# Predictions of a model fitted to DFT for possibly hypothetical materials (not first-principles results)

1. Li4ScFe6Mo2N9 (space group P21/m): ML-DFT-r2SCAN direction-averaged phonon thermal conductivity of the isotopically pure crystal at 300 K from the Boltzmann transport equation with r2SCAN 9 W/(m K)
2. aluminum (Al) (space group I4/mmm), Mn in dilute solid solution: ML-DFT-r2SCAN dissolution energy from the elemental solute -0.5 eV
3. Tl8Po4Te9S3 (space group R3): ML-r2SCAN+rVV10 predicted bandgap 0.6 eV
4. ScRhAg (space group P4/nmm): ML-DFT-r2SCAN heat of formation -0.6 eV per atom